La (space group P63/mmc), dilute Ge solute
functional: ML-r2SCAN
dissolution energy from the elemental solute: -1.39 eV

InAlP2(110) covered by YCu2
functional: ML-r²SCAN with HSE06 band edges
remark: this method failed a lab check
n-type barrier height: 0.88 eV

melt-quenched amorphous Al0.32B0.29Si0.24La0.15OxNy (N/(N+O) = 0.5)
functional: ML-r²SCAN with HSE06's shift
remark: a learned potential made the glass; this method failed a lab check
estimated E_Tauc: 4.63 eV

cubic GaCuRhTa (space group F-43m)
functional: ML-r2SCAN
total (electronic + ionic) dielectric constant: 42.7

trigonal BiCsTeO6 (space group P312)
functional: ML-r2SCAN
effective mass of a hole (m*h): 10.4 mₑ

tetragonal Ag5Sc4Sr (space group P4/mmm), Sc and Sr on each other's sites, charge: 0
functional: ML-r2SCAN
formation energy of a close antisite pair: 0.56 eV

IrO2(101)/Si(111) stack
functional: ML-r²SCAN+rVV10
remark: this method failed a lab check
work of separation: 3.52 J/m^2

rhombohedral HfCaN2 (space group R-3m), Hf-on-Ca antisite (HfCa), in the growth that favours it most
functional: ML-r²SCAN with HSE06 band edges
remark: further charges may be stable
defect formation energy E^f for a mid-gap Fermi level: -1.69 eV

tetragonal CoCaSrNa2Se2O2 (space group I4/mmm)
functional: ML-r2SCAN
effective mass of a hole (m*h): 3.07 mₑ

tetragonal NbTiAlO6(110) surface (space group P42nm)
functional: ML-r²SCAN+rVV10
ionization energy: 7.77 eV

filled skutterudite Co4LaP12, neutral P vacancy defect (VP), P-rich
functional: ML-r2SCAN
energy of formation: 1.74 eV

orthorhombic PbRb2O2 (space group P212121)
functional: ML-r2SCAN
ΔHf: -1.36 eV atom⁻¹

interface of Si0.125Ge0.875 with Si0.71875Ge0.28125 on a (110) Ge substrate
functional: ML-HSE06+SOC
remark: this method failed a lab check
valence band lineup (Si0.125Ge0.875 measured from Si0.71875Ge0.28125): 0.34 eV

hexagonal Mo3WLi2N6 (space group P63/mcm)
functional: ML-r2SCAN
αV/3 at 300 K: 6.8 ×10⁻⁶ K⁻¹

Sb2Te(0001) deposited on AlAs(100), lattice match 3
functional: ML-r²SCAN+rVV10 with HSE06 band edges
remark: this method failed a lab check
n-type barrier height: 1.16 eV

monoclinic Sn8HgIr9Sb2 (space group C2/m)
functional: ML-r2SCAN
estimated band gap: 0.00 eV

tetragonal ZnMgSi2P4 (space group I-4), Mg-on-Si antisite (MgSi)
functional: ML-r²SCAN with HSE06 band edges
remark: further charges may be stable
(0/−) thermodynamic transition level above the valence band edge: 0.33 eV

cubic TiZnO3(221) surface (space group Pm-3m), from the bulk band edges
functional: ML-r2SCAN
ionization energy: 6.76 eV

amorphous Si71Tb29 oxynitride with 18% N
functional: ML-r²SCAN with HSE06's shift
remark: a learned potential made the glass; this method failed a lab check
estimated E_Tauc: 5.37 eV

Ni2InGeO6 (space group P1)
functional: ML-r²SCAN+U
effective mass of a hole (m*h): 5.1 mₑ

3C-SiC(100) covered by LaRh2
functional: ML-r²SCAN with HSE06 band edges
remark: this method failed a lab check
n-type barrier height: 0.70 eV

monoclinic HfMg4N4 (space group P2/m), Si-on-N substitution (SiN)
functional: ML-r²SCAN with HSE06 band edges
remark: further charges may be stable
(+/0) thermodynamic transition level above the valence band edge: 1.30 eV

rhombohedral ReCuLi4Br7Cl2 (space group R3m)
functional: ML-r2SCAN
ΔHf: -1.19 eV atom⁻¹

tetragonal Mg5CaBa4 (space group P4/mmm)
functional: ML-r²SCAN+rVV10
bulk modulus B: 18.7 GPa